Rough figures, taken from calculations and perturbed at random

With approximate r2SCAN, we obtain for interstitial Si atoms with charge +4 in ZrO2 (monoclinic) an energy barrier for diffusion (excluding formation) (within the (1 0 0) plane) of 1.93 eV.